compound  space group  functional  average interband ε₂ between 800 and 2500 nm
Ca2Ir4GeP3  P-4m2, no. 115  ML-r²SCAN  34
Ag2MgAl2  C2/c, no. 15  ML-r²SCAN  42
Ti4PdSi4  C2/m, no. 12  ML-r²SCAN  37
La6N3SbS2  C2/m, no. 12  ML-r²SCAN  11
ScRh2Cr2  C2/m, no. 12  ML-r²SCAN  44
Ca2RhPtZn  Imm2  ML-r²SCAN  22
Ta2SbFe2  P21/m  ML-r²SCAN  36
LaZr6Fe7Pd8  P2/m, no. 10  ML-r²SCAN  42
Ca2ZnPd3Au4  P-4m2, no. 115  ML-r²SCAN  34
La6InBi  P4/mmm, no. 123  ML-r²SCAN  45
MnCoScAl  F-43m, no. 216  ML-r²SCAN  23
LaPdSn  P-62m  ML-r²SCAN  28
Ca5Pr4Zn6Si4  I4/mmm  ML-r²SCAN  25
Ba2AuSn3  Fmmm, no. 69  ML-r²SCAN  19
Sr18Ca2YAg16Sb3  Pmm2, no. 25  ML-r²SCAN  27
Sc5GeS4  Immm, no. 71  ML-r²SCAN  7
La2AgZn5  Cmcm, no. 63  ML-r²SCAN  52
CaY8Ga4  I4/mmm  ML-r²SCAN  37
LaCoCuSi2  I-4m2  ML-r²SCAN  23
Li6La2Ti4Pd7Pt  P-4m2, no. 115  ML-r²SCAN  42
Zr3Nb2Cr4InC5  P6_3/mmc, no. 194  ML-r²SCAN  37
HfAgSi  Pnma, no. 62  ML-r²SCAN  26
YPt2Si2  P4/nmm  ML-r²SCAN  24
ZnSiBiSb  R3m  ML-r²SCAN  8